Estimates for ideal, clean interfaces

At the estimated r²SCAN+rVV10 level, the tetragonal TiAl₃(001)/cubic LaPd₃(100) interface shows a work of separation per unit area of 4.46 J/m².
At the estimated r²SCAN+rVV10 level, the cubic ScPt₃(111)/tetragonal Sn(100) interface shows a work of separation per unit area of 2.54 J/m².
At the estimated r²SCAN+rVV10 level, the orthorhombic CaAg(010)/tetragonal Ga₂Te₅(100) interface (remark: this method failed a lab check: work of separation) shows a work of separation per unit area of 1.51 J/m².
At the estimated r²SCAN+rVV10 level, the tetragonal TiAl₃(101)/tetragonal FePt(101) interface shows a work of separation per unit area of 3.92 J/m².